| compound | space group | method | shear modulus G [GPa] |
|---|---|---|---|
| tetragonal Bi7 La7 Pd4 S4 | No. 139 | ML-DFT-r2SCAN | 31.5 |
| orthorhombic Au1 Ca2 Ga5 | No. 63 | ML-DFT-r2SCAN | 35.5 |
| orthorhombic Co2 Ga2 Mg1 Rh2 Sc1 | No. 62 | ML-DFT-r2SCAN | 68 |
| cubic Pb1 Zn1 Zr6 | No. 200 | ML-DFT-r2SCAN | 54 |
| orthorhombic Ge1 Li1 Mn1 | No. 63 | ML-DFT-r2SCAN | 37.5 |
| monoclinic Ge10 I1 Li2 Mg17 | No. 11 | ML-r2SCAN+rVV10 | 29.6 |
| tetragonal Cu2 Ga2 Y1 | No. 139 | ML-DFT-r2SCAN | 40.1 |
| monoclinic Rh2 Sb1 Te9 Y6 | No. 12 | ML-DFT-r2SCAN | 27.4 |
| triclinic Al10 Ga10 O37 Zn8 | No. 2 | ML-DFT-r2SCAN | 90 |
| tetragonal Au1 In1 Te2 | No. 121 | ML-r2SCAN+rVV10 | 9.8 |
| tetragonal Cd1 Ni2 O12 Sb3 | No. 136 | ML-DFT-r2SCAN | 82 |
| BaY2In2S7 | Pbam | ML-DFT-r2SCAN | 31.5 |